Estimated by a model fitted to DFT

| formula | method | remark | result |
|---|---|---|---|
| P63mc PbI2(0001) [4H polytype] on P-3m1 CaMg2N2(0001) | ML-predicted r2SCAN+rVV10 | - | work of interfacial separation 0.3 J m-2 |
| Fm-3m NdTe(100) on Im-3m Ir3Ge7(110) | ML-predicted r2SCAN+rVV10 | - | work of interfacial separation 1.6 J m-2 |
| ZrRh₃(111) [Pm3̄m] deposited on Ag(100) [Fm3̄m] | ML-predicted r2SCAN+rVV10 | - | work of interfacial separation 2.9 J m-2 |
| Hf₃Si₂(111) [P4/mbm] deposited on Ba₂TiSi₂O₈(110) [P4bm] | ML-predicted r2SCAN+rVV10 | this method failed a lab check: work of separation | work of interfacial separation 1.9 J m-2 |
| Nb(110) [Im3̄m] deposited on Cu₂CdSiTe₄(001) [I4̄2m] | ML-predicted r2SCAN+rVV10 | this method failed a lab check: work of separation | work of interfacial separation 2.2 J m-2 |
| SbI₃(011̄2) [R3̄] deposited on KSmS₂(0001) [R3̄m] | ML-predicted r2SCAN+rVV10 | - | work of interfacial separation 0.3 J m-2 |
| RuGa₂(001) [Fddd] deposited on NiF₂(101) [P4₂/mnm] | ML-predicted r2SCAN+rVV10 | - | work of interfacial separation 1.1 J m-2 |
| HfH₂(101) [I4/mmm] deposited on Zr₃O(101̄1) [R3̄c] | ML-predicted r2SCAN+rVV10 | - | work of interfacial separation 2.6 J m-2 |
| Pbcn W2C(010) on Pbcn Mo2C(010) | ML-predicted r2SCAN+rVV10 | - | work of interfacial separation 7.6 J m-2 |
| HfRu(100) [Pm3̄m] deposited on VP(101̄0) [P6₃/mmc] | ML-predicted r2SCAN+rVV10 | - | work of interfacial separation 4 J m-2 |
| ZrAl₃(101) [I4/mmm] deposited on Ni₂In₃(0001) [P3̄m1] | ML-predicted r2SCAN+rVV10 | - | work of interfacial separation 2.3 J m-2 |
| Bi(0001) on Pd-ended PdCoO2(0001) (delafossite structure) | ML-predicted r2SCAN+rVV10 | this method has passed no lab check, and failed one on pairs that react | work of separation (WoS) 2.6 J m-2 |
| ZnCl₂(110) [Pna2₁] deposited on As₂Te₃(100) [C2/m] | ML-predicted r2SCAN+rVV10 | - | work of interfacial separation 0.3 J m-2 |
| TiC(100) [Fm3̄m] deposited on CoGe₂(111) [Cmce] | ML-predicted r2SCAN+rVV10 | - | work of interfacial separation 1.7 J m-2 |
| Pna21 CdP2(100) on P42/mbc SeO2(100) | ML-predicted r2SCAN+rVV10 | - | work of interfacial separation 0.5 J m-2 |
| IrSi(101) [Pnma] deposited on Hf₅Ge₃(101̄0) [P6₃/mcm] | ML-predicted r2SCAN+rVV10 | - | work of interfacial separation 4.3 J m-2 |
| TbZn(110) [Pm3̄m] deposited on CaGeN₂(110) [I4̄2d] | ML-predicted r2SCAN+rVV10 | this method failed a lab check: work of separation | work of interfacial separation 2.2 J m-2 |
| TaB₂(101̄2) [P6/mmm] deposited on BeSe(110) [F4̄3m] | ML-predicted r2SCAN+rVV10 | this method failed a lab check: work of separation | work of interfacial separation 1.2 J m-2 |
| SnO₂(110) [P4₂/mnm] deposited on CaO₂(001) [I4/mmm] | ML-predicted r2SCAN+rVV10 | - | work of interfacial separation 0.8 J m-2 |
| Cr₃C(001) [Pnma] deposited on YZn(100) [Pm3̄m] | ML-predicted r2SCAN+rVV10 | - | work of interfacial separation 3.5 J m-2 |
| Ag(001) on NaTaO3(001) (orthorhombic perovskite structure) | ML-predicted r2SCAN+rVV10 | this method failed a lab check: a work of adhesion's change between two substrates | work of separation (WoS) 0.6 J m-2 |
| Si₂N₂O(110) [Cmc2₁] deposited on MgCN₂(011̄2) [R3̄m] | ML-predicted r2SCAN+rVV10 | - | work of interfacial separation 1.3 J m-2 |
| Ca(111) bonded to Mo₂N(101) | ML-predicted r2SCAN+rVV10 | this method has passed no lab check, and failed one on pairs that react | work of separation (WoS) 2.8 J m-2 |
| ZrTe₂(0001) [P3̄m1] deposited on GaAs(111)A [F4̄3m] | ML-predicted r2SCAN+rVV10 | this method failed a lab check: work of separation | work of interfacial separation 0.5 J m-2 |
| Ti(0001) bonded to LaAlO₃(101̄0) | ML-predicted r2SCAN+rVV10 | this method failed a lab check: a work of adhesion's change between two substrates | work of separation (WoS) 2.2 J m-2 |
| TaS₂(0001) [P6₃/mmc] deposited on Pt₂Ge(101̄0) [P6̄2m] | ML-predicted r2SCAN+rVV10 | - | work of interfacial separation 1.3 J m-2 |
| IrO₂(110) [P4₂/mnm] deposited on LiH(100) [Fm3̄m] | ML-predicted r2SCAN+rVV10 | this method failed a lab check: work of separation | work of interfacial separation 2.6 J m-2 |
| Pt(100) [Fm3̄m] deposited on NiSi(011) [Pnma] | ML-predicted r2SCAN+rVV10 | - | work of interfacial separation 4.5 J m-2 |
| P-62m Pd2Ge(11-21) on I-42d CuInTe2(110) | ML-predicted r2SCAN+rVV10 | this method failed a lab check: work of separation | work of interfacial separation 1.2 J m-2 |
| PdCoO₂(0001) [R3̄m] deposited on SnTe(110) [Fm3̄m] | ML-predicted r2SCAN+rVV10 | this method failed a lab check: work of separation | work of interfacial separation 2.6 J m-2 |
| Th(111) [Fm3̄m] deposited on Ir₃Si(110) [I4/mcm] | ML-predicted r2SCAN+rVV10 | - | work of interfacial separation 5.2 J m-2 |
| TiC(100) [Fm3̄m] deposited on NaH(100) [Fm3̄m] | ML-predicted r2SCAN+rVV10 | this method failed a lab check: work of separation | work of interfacial separation 0.4 J m-2 |